## Tl₂TiAs₂S₆ (P3̄)
ML-hybrid DFT (HSE06) results
refractive index anisotropy (Δn): 0.348

## Ba4CoGe4Pt2O18 (P-1)
ML-hybrid DFT (HSE06) results
refractive index anisotropy (Δn): 0.310